| formula | symmetry | theory | modulus of rigidity [GPa] |
|---|---|---|---|
| Be4 P1 Pd5 | #65 | ML-r2SCAN | 50 |